Machine-learning estimates for real and hypothetical materials

When InxGa1−xAs (x = 0.5)/In0.75Al0.0625Ga0.1875As, coherently strained to (110)-oriented InP is calculated with ML-HSE06 + SOC (remark: this method failed a lab check), the conduction-band edge of In0.75Al0.0625Ga0.1875As above that of In0.5Ga0.5As is 0.00 eV.
We ran ML-HSE06 + SOC on ZnxCd1−xSe (x = 0.3125)/CdS1−xTex (x = 0.375), coherently strained to (001)-oriented ZnTe (remark: this method failed a lab check) and found that its conduction-band edge of CdS0.625Te0.375 above that of Zn0.3125Cd0.6875Se is 0.04 eV.
When AlAs0.3125P0.6875/Al0.375Ga0.625As0.0625P0.9375 on AlP(001) is calculated with ML-HSE06 + SOC (remark: this method failed a lab check), the conduction-band edge of Al0.375Ga0.625As0.0625P0.9375 above that of AlAs0.3125P0.6875 is 0.35 eV.
When GaAs/Cd0.25Mg0.75S0.9375Te0.0625 on GaAs(110) is calculated with ML-HSE06 + SOC (remark: this method failed a lab check), the conduction-band edge of Cd0.25Mg0.75S0.9375Te0.0625 above that of GaAs is 0.17 eV.
We ran ML-HSE06 + SOC on InxAl1−xP (x = 0.5625)/InxAl1−xAs (x = 0.5625), coherently strained to (110)-oriented In0.3375Al0.6625As (remark: this method failed a lab check) and found that its conduction-band edge of In0.5625Al0.4375As above that of In0.5625Al0.4375P is -0.22 eV.
When In0.4375Al0.4375Ga0.125Sb/Al0.1875Ga0.8125Sb on GaSb(001) is calculated with ML-HSE06 + SOC (remark: this method failed a lab check), the conduction-band edge of Al0.1875Ga0.8125Sb above that of In0.4375Al0.4375Ga0.125Sb is -0.18 eV.
When AlxGa1−xAs (x = 0.5)/InxAl1−xP (x = 0.25), coherently strained to (001)-oriented GaAs is calculated with ML-HSE06 + SOC (remark: this method failed a lab check), the conduction-band edge of In0.25Al0.75P above that of Al0.5Ga0.5As is -0.46 eV.
When In0.5Al0.1875Ga0.3125As/Hg0.3125Mg0.6875S0.5Te0.5, coherently strained to (001)-oriented InAs is calculated with ML-HSE06 + SOC (remark: this method failed a lab check), the conduction-band edge of Hg0.3125Mg0.6875S0.5Te0.5 above that of In0.5Al0.1875Ga0.3125As is 0.47 eV.
When InxGa1−xAs (x = 0.0625)/InAs1−xPx (x = 0.875), coherently strained to (001)-oriented InP is calculated with ML-HSE06 + SOC (remark: this method failed a lab check), the conduction-band edge of InAs0.125P0.875 above that of In0.0625Ga0.9375As is 0.10 eV.
When CdS0.9375Te0.0625/In0.5Al0.5As on GaAs(001) is calculated with ML-HSE06 + SOC (remark: this method failed a lab check), the conduction-band edge of In0.5Al0.5As above that of CdS0.9375Te0.0625 is 0.74 eV.
When GaAs1−xSbx (x = 0.625)/In0.375Al0.125Ga0.5P, coherently strained to (001)-oriented GaAs is calculated with ML-HSE06 + SOC (remark: this method failed a lab check), the conduction-band edge of In0.375Al0.125Ga0.5P above that of GaAs0.375Sb0.625 is 0.10 eV.
We ran ML-HSE06 + SOC on InxGa1−xAs (x = 0.5625)/InAs, coherently strained to (110)-oriented InP (remark: this method failed a lab check) and found that its conduction-band edge of InAs above that of In0.5625Ga0.4375As is -0.08 eV.